Estimated by a model fitted to DFT

Formula; Symmetry; System; Functional; Remark; Result
monoclinic HfO2; P21/c; Ag on Hf's site next to Ba on Hf's site; surrogate HSE; -; binding energy (positive if they attract) (Ag_Hf(-3) + Ba_Hf(-2) → Ag_Hf–Ba_Hf(-5)) -0.67 eV
wurtzite GaN; #186; Sn-for-Ga substitution next to interstitial N; ML-HSE; shallow levels aren't counted; transition level above valence band (+1/0) 1.79 eV
diamond cubic Si; Fd-3m; interstitial Cu next to interstitial F; ML-HSE; -; binding energy (positive if they attract) (Cu_i(+1) + F_i(-1) → Cu_i–F_i(0)) 0.86 eV
MoS2; #194; F diffusing interstitially, bulk 2H, 1+ charge state; ML-r²SCAN; -; migration barrier 1.18 eV
antiferrodistortive O3SrTi; -; Mo-for-Sr substitution next to a W-for-Ti substitution; ML-predicted HSE; shallow levels aren't counted; transition level above valence band (+2/+1) 3.09 eV
ZrO2; P21/c; Ba migration by the vacancy mechanism, monoclinic, on Zr's site, paired with a vacancy of Zr, charge -6; ML-predicted r²SCAN; -; migration barrier 2.97 eV
ZnTe; F-43m; As on Te's site next to interstitial Mn; ML-HSE; -; binding energy (positive if they attract) (As_Te(-1) + Mn_i(0) → As_Te–Mn_i(-1)) 0.32 eV
InGaZnO4; P2/m; Al on Zn's site next to P on In's site, an ordered alloy; ML-predicted HSE; shallow levels aren't counted; transition level above valence band (+3/+1) 2.53 eV
CSi; #186; Mn–vacancy pair moving on the C sublattice, 4H, 1- charge state; estimated r²SCAN; -; migration barrier 4.12 eV
w-AlN; -; Te-for-N substitution next to an Y-for-Al substitution; ML-estimated HSE; -; binding energy (positive if they attract) (between neutral defects) 0.43 eV
corundum (Al2O3); -; C at an interstitial site next to H at an interstitial site; ML-HSE; shallow levels aren't counted; transition level below conduction band (0/-1) 3.72 eV
quartz (O2Si); #154; Nb-for-Si substitution next to a Sn-for-Si substitution; ML-predicted HSE; -; binding energy (positive if they attract) (Nb_Si(+1) + Sn_Si(0) → Nb_Si–Sn_Si(+1)) 0.05 eV
zinc-blende InP; #216; La-for-In substitution next to a Mn-for-In substitution; ML-HSE; -; binding energy (positive if they attract) (between neutral defects) 0.19 eV
HfZrO4; Pc; Cu migration by the interstitial mechanism, ordered ferroelectric, charge +2; ML-predicted r²SCAN; -; migration barrier 1.71 eV
Sc2O3; Ia-3; Fe migration by the interstitial mechanism, bixbyite, charge +1; ML-estimated r²SCAN; -; migration barrier 1.16 eV
LiO3Ta; #161; vanadium diffusing interstitially, rhombohedral, 3+ charge state; ML-predicted HSE; -; migration barrier 2.05 eV
C; #227; substitutional Cl atom next to H at an interstitial site; estimated HSE; shallow levels aren't counted; transition level above valence band (+2/+1) 2.11 eV
hafnon (HfO4Si); -; Mg-for-Si substitution next to Cu at an interstitial site; estimated HSE; -; binding energy (positive if they attract) (Mg_Si(-1) + Cu_i(+2) → Mg_Si–Cu_i(+1)) 2.18 eV
bixbyite In2O3; -; K at an interstitial site next to Ni at an interstitial site; surrogate HSE; shallow levels aren't counted; transition level above valence band (+3/+2) 1.78 eV
monoclinic Ga2O3; -; O vacancy defect next to Cr at an interstitial site; ML-predicted HSE; shallow levels aren't counted; transition level above valence band (+1/0) 3.67 eV
sinoite (N2OSi2); -; W-for-Si substitution next to Be at an interstitial site; ML-HSE; -; binding energy (positive if they attract) (W_Si(0) + Be_i(+1) → W_Si–Be_i(+1)) 1.86 eV
hexagonal La2O3; #164; S-for-O substitution next to a Ta-for-La substitution; estimated HSE; shallow levels aren't counted; transition level above valence band (+8/+6) 0.91 eV
rutile O2Ti; #136; Fe-for-Ti substitution next to a Mg-for-Ti substitution; ML-predicted HSE; -; binding energy (positive if they attract) (Fe_Ti(+1) + Mg_Ti(-2) → Fe_Ti–Mg_Ti(-1)) 0.23 eV
SnO2; P42/mnm; Zr migration by the interstitial mechanism, rutile, charge +2; ML-estimated r²SCAN; -; migration barrier 1.55 eV
cubic O3Y2; -; Zn-for-Y substitution next to an Y vacancy defect; ML-predicted HSE; shallow levels aren't counted; transition level above valence band (0/-1) 1.53 eV
Se2W; #194; Be diffusing interstitially, bulk 2H, 2+ charge state; surrogate r²SCAN; -; migration barrier 0.8 eV
zinc-blende AsGa; #216; Hf-for-Ga substitution next to a K-for-Ga substitution; ML-HSE; -; binding energy (positive if they attract) (Fermi level at the valence band's top) 0.23 eV
AlAs; #216; Re–vacancy pair moving on the Al sublattice, zinc-blende, 1+ charge state; ML-estimated r²SCAN; -; migration barrier 2.36 eV
CaF2; Fm-3m; Al on Ca's site next to Ca on F's site; ML-estimated HSE; -; binding energy (positive if they attract) (Al_Ca(+1) + Ca_F(+3) → Al_Ca–Ca_F(+4)) 0.35 eV
ceria (CeO2); Fm-3m; Ge on Ce's site next to interstitial H; estimated HSE; -; binding energy (positive if they attract) (Ge_Ce(-2) + H_i(+1) → Ge_Ce–H_i(-1)) 1.01 eV
zinc-blende Si0.5Ge0.5; #216; H-for-Ge substitution next to a Si vacancy defect, an ordered alloy; ML-predicted HSE; -; binding energy (positive if they attract) (between neutral defects) 1.13 eV
Cu2O; #224; P diffusing interstitially, cuprite, 3+ charge state; ML-r²SCAN; -; migration barrier 1.11 eV